Machine-learning estimates, not calculations

We ran surrogate r2SCAN+rVV10 on Ibam Ti6Ge5(011) on P63/mmc Zr2InN(10-10) and found that its work of separation (WoS) is 2.31 J/m^2.

When zinc-blende BN(110)/ZnAs(100) is calculated with surrogate r2SCAN+rVV10, the work of separation (WoS) is 0.45 J/m^2.

We ran surrogate r2SCAN+rVV10 on SrSn(010)/NbAu2(11-20) and found that its work of separation (WoS) is 1.78 J/m^2.

We ran surrogate r2SCAN+rVV10 on ErMg(100)/PtCoO2(01-12) and found that its work of separation (WoS) is 4.07 J/m^2.

We ran surrogate r2SCAN+rVV10 on BiTi8O7(010)/Pd(100) and found that its work of separation (WoS) is 3.29 J/m^2.

We ran surrogate r2SCAN+rVV10 on TaB2(0001)/CoGe2(201) and found that its work of separation (WoS) is 4.52 J/m^2.

When Hf(0001)/Al-terminated 211 MAX-type Nb2AlC(0001) is calculated with surrogate r2SCAN+rVV10 (remark: this method has passed no lab check, and failed one on pairs that react), the interfacial cleavage energy is 3.75 J/m^2.

When ScGe(111)/Mg(0001) is calculated with surrogate r2SCAN+rVV10, the work of separation (WoS) is 1.42 J/m^2.

We ran surrogate r2SCAN+rVV10 on V(100)/NaInS2(10-11) (remark: this method failed a lab check: work of separation) and found that its work of separation (WoS) is 2.55 J/m^2.

When P-3m1 Sb2Te(0001) on P63/mmc Zn(0001) is calculated with surrogate r2SCAN+rVV10, the work of separation (WoS) is 0.57 J/m^2.

When I4/m Nb5Te4(100) on P4/mbm Hf3Ge2(110) is calculated with surrogate r2SCAN+rVV10, the work of separation (WoS) is 2.44 J/m^2.

We ran surrogate r2SCAN+rVV10 on Sc3InN(110)/Y5Ge3(10-10) and found that its work of separation (WoS) is 2.09 J/m^2.

When Ta2N(10-10)/Pd2B(010) is calculated with surrogate r2SCAN+rVV10, the work of separation (WoS) is 3.19 J/m^2.

When TaB(001)/β-Co(111) is calculated with surrogate r2SCAN+rVV10, the work of separation (WoS) is 4.31 J/m^2.

We ran surrogate r2SCAN+rVV10 on In(001)/Si(100) (remark: this method failed a lab check: work of separation) and found that its work of separation (WoS) is 1.5 J/m^2.

We ran surrogate r2SCAN+rVV10 on TaN(11-20) [P-6m2]/TiAl(001) and found that its work of separation (WoS) is 4.87 J/m^2.

When I41/amd Mo2N(101) on R3m KNO3(11-20) is calculated with surrogate r2SCAN+rVV10 (remark: this method failed a lab check: work of separation), the work of separation (WoS) is 1.25 J/m^2.

When Pm-3m NbIr3(110) on P21/c MoO2(10-1) is calculated with surrogate r2SCAN+rVV10, the work of separation (WoS) is 2.82 J/m^2.

When ZrTe(11-20)/ZrH2(112) is calculated with surrogate r2SCAN+rVV10, the work of separation (WoS) is 1.62 J/m^2.

When CoGe2(201)/Ti3AlC2(0001) is calculated with surrogate r2SCAN+rVV10, the work of separation (WoS) is 4.46 J/m^2.

We ran surrogate r2SCAN+rVV10 on Hf(0001) on NbSi2(0001) (C40 structure) (remark: this method has passed no lab check, and failed one on pairs that react) and found that its interfacial cleavage energy is 4.29 J/m^2.

When PbF2(111)/Y3TaO7(110) is calculated with surrogate r2SCAN+rVV10, the work of separation (WoS) is 1.41 J/m^2.

We ran surrogate r2SCAN+rVV10 on I-4 Ni3P(101) on I-42d AgAlS2(110) (remark: this method failed a lab check: work of separation) and found that its work of separation (WoS) is 1.32 J/m^2.

When NiSb(10-11)/ScSe(100) is calculated with surrogate r2SCAN+rVV10, the work of separation (WoS) is 1.76 J/m^2.